formula & symmetry & case & theory & defect formation energy [eV] \\
\hline
MgCu$_3$Ti$_4$O$_{12}$ (magnesium copper titanium oxide) & Im$\bar{3}$ & neutral point defect $\mathrm{V_{Mg}}$, μ_Mg at the Mg-rich limit & ML-DFT-r2SCAN & 6.01 \\
MnSn$_2$O$_6$ (manganese tin oxide) & P4$_2$/mnm & neutral point defect $\mathrm{V_{O}}$, μ_O at the O-rich limit & ML-DFT-HSE06 & 3.25 \\
VReB$_2$ (vanadium rhenium boride) & Amm2 & neutral point defect $\mathrm{v_{B}}$, μ_B at the B-rich limit & ML-DFT-r2SCAN & 0.71 \\
Ca-Rh-Al compound Ca$_2$Rh$_2$Al & Immm & neutral point defect $\mathrm{V_{Al}}$, μ_Al at the Al-rich limit & ML-DFT-r2SCAN & 2.87 \\
Zn$_5$Sn$_5$S$_6$O$_9$ & C2/c & neutral point defect $\mathrm{V_{Zn}}$, μ_Zn at the Zn-rich limit & ML-DFT-r2SCAN & 4.18 \\
V-Nb-Ni-Pd compound V$_2$Nb$_2$Ni$_2$Pd$_3$ & Cmmm & neutral point defect $\mathrm{v_{Ni}}$, μ_Ni at the Ni-rich limit & ML-DFT-r2SCAN & 2.11 \\
Zn$_5$In$_2$Co$_6$Sn$_2$Rh & P1 & neutral point defect $\mathrm{V_{In}}$, μ_In at the In-rich limit & ML-DFT-r2SCAN & 1.47 \\
BaSrRuNbO$_6$ & P6$_3$/mmc & neutral point defect $\mathrm{V_{O}}$, μ_O at the O-rich limit & ML-DFT-r2SCAN & 4.48 \\
TiAg2Cu & Pmmn & neutral Ag vacancy, Ag-rich & ML-DFT-r2SCAN & 1.08 \\
Ni$_3$MoTe$_4$ (nickel molybdenum telluride) & P$\bar{4}$3m & neutral point defect $\mathrm{V_{Te}}$, μ_Te at the Te-rich limit & ML-DFT-r2SCAN & 3.13 \\
In$_7$SiCAs$_7$S$_{32}$ & P1 & neutral point defect $\mathrm{V_{S}}$, μ_S at the S-rich limit & ML-r²SCAN+rVV10 & 0.52 \\
BaLa$_2$B$_{12}$ (barium lanthanum boride) & P4/mbm & neutral point defect $\mathrm{V_{La}}$, μ_La at the La-rich limit & ML-DFT-r2SCAN & 4.78 \\
Hg$_2$TaWO$_6$ (mercury tantalum tungsten oxide) & Fm$\bar{3}$m & neutral point defect $\mathrm{V_{W}}$, μ_W at the W-rich limit & ML-r²SCAN+U & 5.36 \\
NiIr$_7$Si$_8$ (nickel iridium silicide) & Pm & neutral point defect $\mathrm{V_{Si}}$, μ_Si at the Si-rich limit & ML-DFT-r2SCAN & 2.37 \\
Zn$_2$InPN$_4$ & I$\bar{4}$ & neutral point defect $\mathrm{V_{N}}$, μ_N at the N-rich limit & ML-DFT-r2SCAN & 2.74 \\
Ag$_6$BiTaS$_8$ (silver bismuth tantalum sulfide) & P$\bar{4}$2m & neutral point defect $\mathrm{V_{Ag}}$, μ_Ag at the Ag-rich limit & ML-r²SCAN+rVV10 & 0.86 \\